Estimates, from a fitted model

For each compound: ML-estimated formation enthalpy [eV/atom]; ML-estimated Young modulus [GPa]
Pd2SO3 = -0.9 59
K3WN3 (potassium tungsten nitride) = -0.54 42.9
NaAgS (sodium silver sulfide) = -0.70 50.1
Hf15Cr4As12 = -0.9 193
SrH4O2Br2 = -1.5 32.6
Zn0.2Mg0.8O (zinc magnesium oxide) = -2.9 274
AgReTe4 = -0.09 49.0
Ba2Sb2O7 = -2.4 182
Na3Pt5 intermetallic = -0.27 133
Hg0.949Ba2Cu0.6Ag0.4O4.02 = -1.8 72
Li15Mg3Br6N5 = -1.1 76
Cu2NiI6 = -0.27 25.5
Cs3Sb1.87Bi0.13Cl9 = -1.6 18.5
SrH3Br3 = -1.2 26.7
Sn2P3 = -0.13 75
LaYb4 = -0.05 26.5
Cs5Ti4CuS19 (cesium titanium copper sulfide) = -1.1 26.3
Sr5CrO8 (strontium chromium oxide) = -2.9 111
Cs3C (cesium carbide) = 0.06 9.8
SrH4SO6 = -1.7 38.8
Hf1.98Sn0.02N (hafnium tin nitride) = -1.4 261
MoF2 = -2.2 56
ZrI0.31Br2.79 = -1.6 23.5
Sn2Os intermetallic = -0.01 164